Every entry in this file is a machine-learned estimate of what the listed functional would return, not a calculated or measured result. Some random noise has been added.

This section concerns the Pdᵢ-Coᵢ complex in diamond cubic Si (Fd3̄m), whose binding energy E_b (positive if bound) for neutral defects in surrogate DFT-HSE06 is about 1.1 eV.
Applied to Fe on Si's site next to Ta on Si's site in diamond cubic Si (Fd-3m), surrogate DFT-HSE06 gives the binding energy (positive if they attract) (between neutral defects) as 2.71 eV.
Estimated film-substrate work of separation (including relaxation, with the impurity remaining on the surface where it is more stable) for a film of silver(111) on Ti-ended Ti2SC(0001) with H at a coverage of 0.22 ML at the interface (remark: this method has passed no lab check, and failed one on pairs that react) (surrogate r²SCAN+rVV10): 2.7 J/m^2.
For reference, the surrogate DFT-HSE06 total vacancy-dopant binding energy for a cluster of two N and two C substituted next to a vacancy in diamond-cubic Ge (Fd-3m) (remark: all defects neutral) is 4.1 eV.
Entry for a film of iridium(111) on niobium pentoxide (110) with a sheet density of 8.2e14 Si atoms per cm² at the interface (remark: this method failed a lab check: a work of adhesion's change between two substrates): surrogate r²SCAN+rVV10 relaxed interfacial work of separation = 1.91 J/m^2.
The short answer is that the surrogate r²SCAN+rVV10 relaxed film-substrate work of separation for indium(101)/tetragonal zirconia-structured zirconia(101) with an amount of H equivalent to 0.83 ML between film and substrate (remark: this method failed a lab check: a work of adhesion's change between two substrates) is about 0.3 J/m^2.
